# A fitted model's guesses for materials that may not exist

tetragonal Mn3Ga (100) grown on orthorhombic SrCaSi (001) was studied in ML-r2SCAN+rVV10 (remark: this method failed a lab check), where its work of separation equals 1.53 J/m².
Within ML-r2SCAN+rVV10, cubic NaBr (100) grown on cubic InP (110) (remark: this method failed a lab check) is found to have a work of separation of 0.30 J/m².
trigonal La2O2Se (0001) grown on cubic Li2Se (110) was studied in ML-r2SCAN+rVV10 (remark: this method failed a lab check), where its work of separation equals 0.73 J/m².
Within ML-r2SCAN+rVV10, PbFCl-type NdSF (001) grown on cubic ZrOS (100) (remark: this method failed a lab check) is found to have a work of separation of 1.46 J/m².
Within ML-r2SCAN+rVV10, hexagonal BN (0001) grown on tetragonal Pt2Si (101) (remark: this method failed a lab check) is found to have a work of separation of 0.45 J/m².
P-3m1 MgBr2(0001) on Cmcm YGe3(001) was studied in ML-r2SCAN+rVV10 (remark: this method failed a lab check), where its work of separation equals 0.29 J/m².
Within ML-r2SCAN+rVV10, t-ZrO2 (100) grown on tetragonal CuInSe2 (110) (remark: this method failed a lab check) is found to have a work of separation of 1.04 J/m².
Within ML-r2SCAN+rVV10, D03 Fe3Si (111) grown on orthorhombic LaInO3 (110) (remark: this method failed a lab check) is found to have a work of separation of 2.39 J/m².
hexagonal Cr2AlC (0001) grown on cubic BaSnO3 (100) was studied in ML-r2SCAN+rVV10 (remark: this method failed a lab check), where its work of separation equals 3.14 J/m².
Within ML-r2SCAN+rVV10, trigonal Ge2Sb2Te5 (0001) grown on cubic Sc4C3 (100) (remark: this method failed a lab check) is found to have a work of separation of 1.46 J/m².
hexagonal AuSn (10-11) grown on rhombohedral GeTe (11-20) was studied in ML-r2SCAN+rVV10 (remark: this method failed a lab check), where its work of separation equals 0.94 J/m².
P6422 TaSi2(10-11) on Fm-3m ScSb(100) was studied in ML-r2SCAN+rVV10 (remark: this method failed a lab check), where its work of separation equals 1.63 J/m².
monoclinic ScNbO4 (010) grown on cubic NaBr (110) was studied in ML-r2SCAN+rVV10 (remark: this method failed a lab check), where its work of separation equals 0.52 J/m².
Within ML-r2SCAN+rVV10, rhombohedral Ba3Nb2O8 (01-12) grown on hexagonal InGaO3 (11-20) (remark: this method failed a lab check) is found to have a work of separation of 1.25 J/m².
Within ML-r2SCAN+rVV10, tetragonal InGaSb2 (100) [zincblende (110)] grown on tetragonal NiF2 (110), fit 2 (remark: this method failed a lab check) is found to have a work of separation of 0.78 J/m².
Within ML-r2SCAN+rVV10, tetragonal Ta5Si3 (101) grown on hexagonal PtSn (10-10) (remark: this method failed a lab check) is found to have a work of separation of 2.80 J/m².